Machine-learning estimates, not calculations

Compound; Theory; Remark; Interfacial work of separation [J m-2]
NbPd3(001) (I4/mmm) on ScGe2(001) (Cmcm); ML-r²SCAN+rVV10; -; 3.5
PrAlO3(10-14) (R-3c) on RbI(100) (Fm-3m); ML-r²SCAN+rVV10; -; 0.33
Ti4O5(001) (I4/m) on SiC2N4(100) (Pn-3m); ML-r²SCAN+rVV10; this method failed a lab check: work of separation; 1.69
Ge(100) (Fd-3m) on SrZrO3(001) (Pnma); ML-r²SCAN+rVV10; -; 1.21
W(111) (Im-3m) on SiS2(010) (Ibam); ML-r²SCAN+rVV10; this method failed a lab check: work of separation; 2.1
TiAl3(112) (I4/mmm) on HfO2(011) (Pbca); ML-r²SCAN+rVV10; this method failed a lab check: work of separation; 1.46
Ta(110) (Im-3m) on W2C(101) (Pbcn); ML-r²SCAN+rVV10; -; 5.13
Im-3m Nb(100) on R-3c IrF3(10-11); ML-r²SCAN+rVV10; this method failed a lab check: work of separation; 4.58
Be(0001) (P63/mmc) on VIr3(111) (Pm-3m); ML-r²SCAN+rVV10; -; 4.74
FePd(001) (P4/mmm) on Ni2In3(01-11) (P-3m1); ML-r²SCAN+rVV10; -; 3.03
FePt(100) (P4/mmm) on TaTe2(20-1) (C2/m); ML-r²SCAN+rVV10; -; 1.59
Ag3Sn(001) (Pmmn) on BaAg2(011) (Imma); ML-r²SCAN+rVV10; -; 1.29
NdGa2(10-11) (P6/mmm) on La2O2S(0001) (P-3m1); ML-r²SCAN+rVV10; this method failed a lab check: work of separation; 1.13
TiRu(100) (Pm-3m) on Ta2Ni(211) (I4/mcm); ML-r²SCAN+rVV10; -; 5.1
Cu(111) on W2B(101) (CuAl2 structure); ML-r²SCAN+rVV10; this method has passed no lab check, and failed one on pairs that react; 3.93
PdCoO2(01-15) (R-3m) on Mo2C(111) (Pbcn); ML-r²SCAN+rVV10; -; 3.98
Ni(100) (Fm-3m) on CsBr(100) (Pm-3m); ML-r²SCAN+rVV10; this method failed a lab check: work of separation; 0.58
Fm-3m NdTe(100) on F-43m ZrCoBi(110); ML-r²SCAN+rVV10; this method failed a lab check: work of separation; 1.46
PbS(100) (Fm-3m) on BiPO4(10-10) (P3121); ML-r²SCAN+rVV10; -; 0.32
CdS(10-10) (P63mc) on Lu2SiO5(10-1) (C2/c); ML-r²SCAN+rVV10; -; 0.7
Ru2Si(010) (Pnma) on SrSe(100) (Fm-3m); ML-r²SCAN+rVV10; this method failed a lab check: work of separation; 1.23
Ta2GaC(0001) (P63/mmc) on Nb3Te(110) (Pm-3n); ML-r²SCAN+rVV10; -; 4.65
TiAl3(101) (I4/mmm) on Bi(0001) (R-3m); ML-r²SCAN+rVV10; -; 1.35
TaN(10-10) (P-6m2) on CoPt(001) (P4/mmm); ML-r²SCAN+rVV10; -; 3.52